Machine-learning estimates, not calculations

compound; space group; case; theory; result
rutile (titanium(IV) oxide); -; nitrogen-on-oxygen substitution neighboring a nitrogen interstitial; ML-DFT-HSE06; complex binding energy (N_O^{•••••} + N_i^{••} -> (N_O–N_i)^{•••••••}, energy released on pairing) 0.27 eV
beta-gallium sesquioxide; -; hafnium-on-gallium substitution neighboring a manganese interstitial; ML-estimated DFT-HSE06; complex binding energy (Hf_Ga^{•} + Mn_i^{••} -> (Hf_Ga–Mn_i)^{•••}, energy released on pairing) -0.89 eV
CuAu-I ordered In0.5Ga0.5As; P-4m2; sulfur-on-arsenic substitution neighboring a nickel interstitial, alloy in an ordered configuration; ML-predicted DFT-HSE06; complex binding energy (Fermi energy at mid-gap, energy released on pairing) 0.09 eV
wurtzite aluminium nitride; P63mc; niobium-on-aluminum substitution neighboring a cobalt interstitial; ML-estimated DFT-HSE06; complex binding energy (Fermi energy at the valence band edge, energy released on pairing) -1.89 eV
3C-SiC; F-43m; Be on Si's site next to Sc on C's site; estimated DFT-HSE06; complex binding energy (Be_Si′ + Sc_C^{••} -> (Be_Si–Sc_C)^{•}, energy released on pairing) 3.39 eV
zinc-blende InP; F-43m; Cd on In's site next to interstitial Co; surrogate DFT-HSE06; complex binding energy (Cd_In′ + Co_i^{•} -> (Cd_In–Co_i)^{×}, energy released on pairing) 0.49 eV
hafnon (hafnium(IV) silicate); -; sodium-on-silicon substitution neighboring a titanium-on-hafnium substitution; estimated DFT-HSE06; complex binding energy (Na_Si′′′ + Ti_Hf′ -> (Na_Si–Ti_Hf)′′′′, energy released on pairing) -0.62 eV
ordered Hf0.5Zr0.5O2; Pc; yttrium-on-zirconium substitution neighboring a zirconium-on-oxygen antisite defect, alloy in an ordered configuration; ML-estimated DFT-HSE06; complex binding energy (Y_Zr′ + Zr_O′ -> (Y_Zr–Zr_O)′′, energy released on pairing) 0.05 eV
alpha-quartz SiO2; P3221; Mg on Si's site next to Re on Si's site; ML-DFT-HSE06; complex binding energy (neutral pair from neutral constituents, energy released on pairing) 4.91 eV
monoclinic hafnium(IV) oxide; P21/c; magnesium-on-hafnium substitution neighboring a silicon-on-oxygen substitution; ML-estimated DFT-HSE06; complex binding energy (neutral pair from neutral constituents, energy released on pairing) 5.55 eV
alpha-Al2O3; R-3c; C on Al's site next to Li on Al's site; ML-predicted DFT-HSE06; complex binding energy (C_Al^{•} + Li_Al′′ -> (C_Al–Li_Al)′, energy released on pairing) 1.63 eV
indium gallium zinc oxide (InGaZnO4); P2/m; cadmium-on-gallium substitution neighboring a phosphorus-on-indium substitution, alloy in an ordered configuration; ML-predicted DFT-HSE06; complex binding energy (Fermi energy at the conduction band edge, energy released on pairing) 0.53 eV